{"compound": "Bi₂Te₃ (0001) on a B (101̄1) substrate", "method": "ML-r2SCAN+rVV10 with HSE06 band edges", "VBM of Bi₂Te₃ relative to B [eV]": -0.51}
{"compound": "BaSb₂O₆ (101̄1) on a NbBO₄ (110) substrate", "method": "ML-r2SCAN+rVV10 with HSE06 band edges", "VBM of BaSb₂O₆ relative to NbBO₄ [eV]": -0.55}
{"compound": "CaF₂ (110) on a Ta₃N₅ (110) substrate", "method": "ML-r2SCAN+rVV10 with HSE06 band edges", "VBM of CaF₂ relative to Ta₃N₅ [eV]": -4.56}
{"compound": "SnF₄ (001) on a Ho₂O₂Se (011̄1) substrate", "method": "ML-r2SCAN+rVV10 with HSE06 band edges", "remark": "4f levels left out", "VBM of SnF₄ relative to Ho₂O₂Se [eV]": -5.53}
{"compound": "BaO₂ (001) on a Ca₄Bi₂O (001) substrate", "method": "ML-r2SCAN+rVV10 with HSE06 band edges", "VBM of BaO₂ relative to Ca₄Bi₂O [eV]": -3.12}
{"compound": "AuBr (001) on a SnO (001) substrate", "method": "ML-r2SCAN+rVV10 with HSE06 band edges", "VBM of AuBr relative to SnO [eV]": -1.40}
{"compound": "P63/mmc MoTe2(0001) on R-3 ZnGeO3(0001)", "method": "ML-r2SCAN+rVV10 with HSE06 band edges", "VBM of MoTe₂ relative to ZnGeO₃ [eV]": 1.92}
{"compound": "Na₂Te (111) on a Ge (100) substrate", "method": "ML-r2SCAN+rVV10 with HSE06 band edges", "VBM of Na₂Te relative to Ge [eV]": -1.71}